Estimates for ideal, clean interfaces

[ML-predicted r2SCAN+rVV10] Fm-3m SnTe(110) on F-43m GaSb(110): work of separation = 0.78 J/m²
[ML-predicted r2SCAN+rVV10] orthorhombic CaBr2(110) with a SiO2(101) [I-42d] overlayer: work of separation = 1.51 J/m²
[ML-predicted r2SCAN+rVV10] cubic SrCl2(111) with a tetragonal ZrSiSe(001) overlayer (remark: this method failed a lab check: work of separation): work of separation = 0.2 J/m²
[ML-predicted r2SCAN+rVV10] Pna21 ZnGeN2(100) on P-3m1 CaZn2As2(10-11): work of separation = 1.08 J/m²
[ML-predicted r2SCAN+rVV10] AgMg(110)/PtSi(011) interface (remark: this method has passed no lab check, and failed one on pairs that react): work of separation = 2.24 J/m²
[ML-predicted r2SCAN+rVV10] monoclinic TaAs2(20-1) with a fcc Rh(111) overlayer: work of separation = 3.47 J/m²
[ML-predicted r2SCAN+rVV10] D0a TaNi3(100) with a tetragonal CoGa3(111) overlayer: work of separation = 3.29 J/m²
[ML-predicted r2SCAN+rVV10] cubic Rb2PbCl6(111) with a cubic LaPb3(111) overlayer (remark: this method failed a lab check: work of separation): work of separation = 1.62 J/m²
[ML-predicted r2SCAN+rVV10] trigonal BaMg2As2(0001) with a C15 HfMo2(100) overlayer (remark: this method failed a lab check: work of separation): work of separation = 2.24 J/m²
[ML-predicted r2SCAN+rVV10] hexagonal WSe2(0001) with an orthorhombic LaInO3(110) overlayer: work of separation = 0.4 J/m²
[ML-predicted r2SCAN+rVV10] tetragonal Y2BiO2(001) with a tetragonal TaP(001) overlayer: work of separation = 2.74 J/m²
[ML-predicted r2SCAN+rVV10] pyrochlore Gd2Ti2O7(100) with a fcc Pb(100) overlayer (remark: this method failed a lab check: work of separation): work of separation = 0.55 J/m²